Estimates from a network trained on simulations

[ML-r2SCAN+D3] a-Ge₂₀Si₈S₇₂ (remark: a learned potential made the glass): estimated Eg excluding tail states = 2.50 eV
[ML-r2SCAN meta-GGA] amorphous Si46Y41Ta13 oxide (remark: a learned potential made the glass): estimated gap with tail states = 4.23 eV
[ML-r2SCAN meta-GGA] amorphous Mg41Al37Si22 oxide (remark: a learned potential made the glass): estimated gap with tail states = 4.01 eV
[ML-r2SCAN meta-GGA] a-Si₀.₉₂Y₀.₀₈O₁.₀₄₂N₀.₆₁₂ (remark: a learned potential made the glass): estimated gap with tail states = 3.52 eV
[ML-HSE06 hybrid DFT] a-(MgO)₀.₈₃(Al₂O₃)₀.₀₈₈(La₂O₃)₀.₀₈₂ (remark: a learned potential made the glass): estimated gap with tail states = 4.64 eV
[ML-HSE06 hybrid DFT] a-Ga₄₈Ge₁₅Sb₃₇ (remark: a learned potential made the glass): estimated Eg excluding tail states = 1.50 eV
[ML-r2SCAN meta-GGA] a-Si₀.₆Y₀.₂₂Al₀.₁Ti₀.₀₈O₀.₉₂N₀.₆₁₃ (remark: a learned potential made the glass): estimated gap with tail states = 2.40 eV
[ML-HSE06 hybrid DFT] a-(SiO₂)₀.₈₁(TiO₂)₀.₁₆₄(La₂O₃)₀.₀₂₆ (remark: a learned potential made the glass): estimated gap with tail states = 5.01 eV
[ML-HSE06 hybrid DFT] amorphous S58Ta42 oxynitride with 18% N (remark: a learned potential made the glass): estimated gap with tail states = 3.53 eV
[ML-HSE06 hybrid DFT] amorphous Si60Ba36La4 oxide (remark: a learned potential made the glass): estimated gap with tail states = 5.41 eV
[ML-r2SCAN meta-GGA] a-(La₂O₃)₀.₃₄₂(SiO₂)₀.₆₃(Sc₂O₃)₀.₀₂₇ (remark: a learned potential made the glass): estimated gap with tail states = 4.51 eV
[ML-HSE06 hybrid DFT] a-Ga₂₄As₂₈Se₄₈ (remark: a learned potential made the glass): estimated Eg excluding tail states = 2.16 eV
[ML-r2SCAN meta-GGA] amorphous Si76Y15Al9 oxynitride with 8% N (remark: a learned potential made the glass): estimated gap with tail states = 4.13 eV
[ML-r2SCAN+D3] amorphous Ge19Ga4Te61S16 (remark: a learned potential made the glass): estimated Eg excluding tail states = 1.06 eV
[ML-HSE06 hybrid DFT] a-(La₂O₃)₀.₃₂₆(Ga₂O₃)₀.₂₂₅(SrO)₀.₄₅ (remark: a learned potential made the glass): estimated gap with tail states = 4.52 eV
[ML-HSE06 hybrid DFT] amorphous As29Ge22Te49 (remark: a learned potential made the glass): estimated Eg excluding tail states = 1.36 eV
[ML-HSE06 hybrid DFT] a-Ta₁₃Ga₇Ge₁₇Te₂₇S₃₆ (remark: a learned potential made the glass): estimated Eg excluding tail states = 1.82 eV
[ML-r2SCAN+D3] a-Si₂₂As₁₃S₆₅ (remark: a learned potential made the glass): estimated Eg excluding tail states = 2.70 eV
[ML-r2SCAN meta-GGA] amorphous Sb82La18 oxynitride with 34% N (remark: a learned potential made the glass): estimated gap with tail states = 2.10 eV
[ML-r2SCAN meta-GGA] a-(Al₂O₃)₀.₄₇₈(Y₂O₃)₀.₂₂₆(SiO₂)₀.₂₆₁(Ta₂O₅)₀.₀₃₅ (remark: a learned potential made the glass): estimated gap with tail states = 4.34 eV
[ML-HSE06 hybrid DFT] amorphous Ge46As18Se36 (remark: a learned potential made the glass): estimated Eg excluding tail states = 1.64 eV
[ML-HSE06 hybrid DFT] a-Si₄As₁₄Te₁₈Se₆₄ (remark: a learned potential made the glass): estimated Eg excluding tail states = 1.90 eV
[ML-HSE06 hybrid DFT] a-Sc₅Se₅₂S₄₃ (remark: a learned potential made the glass): estimated Eg excluding tail states = 2.45 eV
[ML-HSE06 hybrid DFT] amorphous Ge33As14Si12Se36S5 (remark: a learned potential made the glass): estimated Eg excluding tail states = 1.86 eV
[ML-HSE06 hybrid DFT] a-As₈Sb₁₄Se₇₈ (remark: a learned potential made the glass): estimated Eg excluding tail states = 1.72 eV
[ML-r2SCAN+D3] a-Ge₅As₁₂Te₁₂Se₇₁ (remark: a learned potential made the glass): estimated Eg excluding tail states = 1.44 eV
[ML-HSE06 hybrid DFT] amorphous Si26Sb7Te5S62 (remark: a learned potential made the glass): estimated Eg excluding tail states = 3.04 eV
[ML-HSE06 hybrid DFT] a-Ga₁₆Ge₂₄Se₄₄S₁₆ (remark: a learned potential made the glass): estimated Eg excluding tail states = 2.35 eV
[ML-r2SCAN meta-GGA] a-(Ta₂O₅)₀.₂₅₉(SiO₂)₀.₄₄₆(Al₂O₃)₀.₁₈(TiO₂)₀.₁₁₅ (remark: a learned potential made the glass): estimated gap with tail states = 3.39 eV
[ML-r2SCAN meta-GGA] amorphous Si59Al33Ta8 oxide (remark: a learned potential made the glass): estimated gap with tail states = 4.15 eV
[ML-HSE06 hybrid DFT] amorphous Se57Ta43 oxide (remark: a learned potential made the glass): estimated gap with tail states = 4.26 eV
[ML-r2SCAN meta-GGA] a-Y₀.₄₇Si₀.₃₂Ta₀.₂₁O₁.₃₃₇N₀.₃₅₅ (remark: a learned potential made the glass): estimated gap with tail states = 3.23 eV